Estimated by a model fitted to DFT

Compound, Space group, System, Method, Migration barrier [eV]
ZrO2, P21/c, "Al migration by the interstitial mechanism, monoclinic, charge +1", surrogate r²SCAN, 2.51
3C-SiC, -, "diffusion of the Mo(Si)-V(Si) complex, charge state 0", ML-HSE06, 5.52
ZnTe (zinc telluride), -, "interstitial helium diffusion, charge state 0", ML-r²SCAN, 0.64
polar orthorhombic HfO2, -, "interstitial iron diffusion, charge state 0", ML-HSE06, 1.58
hcp Co, -, diffusion of the F(Co)-V(Co) complex, surrogate r²SCAN, 0.73
zinc-blende ZnS, -, "interstitial hafnium diffusion, charge state +1", ML-predicted r²SCAN, 1.24
InP (indium phosphide), -, "interstitial chromium diffusion, charge state +2", ML-predicted HSE06, 1.04
hexagonal BN, -, "interstitial gold diffusion, charge state 0", estimated r²SCAN, 0.27